Approximate values from a learned model for materials that may not exist (not simulated directly)

Task: estimate the ML-HSE06 result for Sr3Mo2O7 (space group Fmmm).
Answer: high-frequency dielectric constant 5.40

Task: estimate the ML-r2SCAN result for the (10-11) face of ScPd2Al (space group P6_3/mmc, hexagonal).
Answer: vacuum work function 3.50 eV

Task: estimate the ML-r²SCAN+rVV10 with HSE06 band edges result for the Cr(110)/wolframite-type MgWO4(010) interface.
Answer: electron Schottky barrier 0.54 eV

Task: estimate the ML-r2SCAN result for Ge2SiN4 (space group P2_1/m, monoclinic).
Answer: isotopically pure average lattice thermal conductivity at 300 K (r2SCAN, BTE) 84 W/mK